Estimates for ideal, clean interfaces

Fm-3m Co(100) on Fd-3m Si(100)
functional: surrogate r2SCAN+rVV10
remark: this method failed a lab check: work of separation
work of separation W_sep: 3.48 J/m2

film of P6₃/mmc Ti(10-10) on Fddd TiSi₂(010)
functional: surrogate r2SCAN+rVV10
work of separation W_sep: 4.55 J/m2

film of R-3m PdCoO₂(0001) on Pm-3m Ti₃InN(111)
functional: surrogate r2SCAN+rVV10
work of separation W_sep: 5.49 J/m2

film of Immm CsS(011) on Pmn2₁ Cu₂ZnSiS₄(010)
functional: surrogate r2SCAN+rVV10
work of separation W_sep: 0.26 J/m2